Surrogate-model predictions

P4/mmm FePt(001) on top of Fddd TiSi₂(010) by surrogate r²SCAN+rVV10 → W_sep 4.38 J m-2
Fm-3m NiSi2(111) on Pm-3n V3Si(100) by surrogate r²SCAN+rVV10 → W_sep 3.6 J m-2
P6/mmm YB2(10-11) on P42/mnm ZnF2(100) by surrogate r²SCAN+rVV10 (remark: this method failed a lab check: work of separation) → W_sep 2.49 J m-2
I4/mcm TiSb2(112) on Pm-3m ScPt3(111) by surrogate r²SCAN+rVV10 → W_sep 2.86 J m-2
Pm-3m SrTiO₃(100) on top of Pnma CaSnO₃(100) by surrogate r²SCAN+rVV10 → W_sep 1.36 J m-2
Pm-3m YbIn(110) on top of I4/mcm Mo₂B(001) by surrogate r²SCAN+rVV10 → W_sep 3.07 J m-2
P2₁/m NbSe₃(10-1) on top of R3m InSe(0001) by surrogate r²SCAN+rVV10 (remark: this method failed a lab check: work of separation) → W_sep 0.22 J m-2
F-43m SiGe(110) on top of F-43m YPtSb(110) by surrogate r²SCAN+rVV10 → W_sep 1.87 J m-2
P6₃/mmc Ti₃AlC₂(0001) on top of Immm K₂PtS₂(011) by surrogate r²SCAN+rVV10 (remark: this method failed a lab check: work of separation) → W_sep 1.58 J m-2
P2₁3 PdGa(111) on top of P-3m1 TiS₂(0001) by surrogate r²SCAN+rVV10 (remark: this method failed a lab check: work of separation) → W_sep 1.22 J m-2
Pm-3m SrTl(110) on top of P-3m1 Ta₂C(0001) by surrogate r²SCAN+rVV10 → W_sep 2.41 J m-2
P-3m1 ZrS₂(0001) on top of R-3c Ga₂O₃(0001) by surrogate r²SCAN+rVV10 → W_sep 0.36 J m-2
P4/mmm CuAu(101) on top of Fd-3m YNi₂(111) by surrogate r²SCAN+rVV10 → W_sep 3.4 J m-2
I4/mcm Ir3Si(110) on P63/mmc NiAs(10-11) by surrogate r²SCAN+rVV10 → W_sep 3.76 J m-2
P4mm BaTiO₃(110) on top of Pnma Sb₂Se₃(101) by surrogate r²SCAN+rVV10 → W_sep 0.53 J m-2
Fd-3m SrPd₂(100) on top of I-4 ZnGa₂Se₄(001) by surrogate r²SCAN+rVV10 (remark: this method failed a lab check: work of separation) → W_sep 2.5 J m-2
P6₃/mmc MnSb(10-11) on top of Immm Sr₂PdO₃(001) by surrogate r²SCAN+rVV10 (remark: this method failed a lab check: work of separation) → W_sep 1.04 J m-2
Pm-3m Fe₄N(100) on top of F-43m GaSb(100) by surrogate r²SCAN+rVV10 (remark: this method failed a lab check: work of separation) → W_sep 2.71 J m-2
Fm-3m Au(111) on top of Pm-3n Nb₃Sn(110) by surrogate r²SCAN+rVV10 → W_sep 4.1 J m-2
Pm-3m Ni₃Ge(110) on top of I-42d SiO₂(110) by surrogate r²SCAN+rVV10 (remark: this method failed a lab check: work of separation) → W_sep 1.87 J m-2
Fm-3m Ag(111) on top of Cmcm HfTe₅(010) by surrogate r²SCAN+rVV10 → W_sep 0.7 J m-2
Pm-3m SmRh(110) on top of P4/mmm NbIr(110) by surrogate r²SCAN+rVV10 → W_sep 3.77 J m-2
Fm-3m LaH₂(111) on top of Cmcm YSi(010) by surrogate r²SCAN+rVV10 → W_sep 1.16 J m-2
In(101) on CeO2(110) (fluorite structure) by surrogate r²SCAN+rVV10 (remark: this method failed a lab check: a work of adhesion's change between two substrates) → W_sep 1.28 J m-2
AgMg(110) bonded to MgO(110) (rock salt type) by surrogate r²SCAN+rVV10 (remark: this method failed a lab check: a work of adhesion's change between two substrates) → W_sep 1.67 J m-2
Pm-3m HoRh(111) on top of R-3m HgIn(10-14) by surrogate r²SCAN+rVV10 → W_sep 2.57 J m-2
P4/mmm MnAl(001) on top of Pmmm KAuO₂(010) by surrogate r²SCAN+rVV10 (remark: this method failed a lab check: work of separation) → W_sep 0.24 J m-2
Im-3m Mo(100) on top of Pm-3m LaZn(110) by surrogate r²SCAN+rVV10 → W_sep 3.43 J m-2
C2/c Cu₆Sn₅(110) on top of Pnnm FeP₂(101) by surrogate r²SCAN+rVV10 (remark: this method failed a lab check: work of separation) → W_sep 1.98 J m-2
P6₃/mmc C(0001) on top of P6/mmm LaZn₅(0001) by surrogate r²SCAN+rVV10 → W_sep 0.64 J m-2
Fddd Ag2SeO4(011) on Pnma CaZrO3(001) by surrogate r²SCAN+rVV10 → W_sep 1.36 J m-2
Pnma NiGe(001) on P42/mbc SeO2(100) by surrogate r²SCAN+rVV10 (remark: this method failed a lab check: work of separation) → W_sep 0.64 J m-2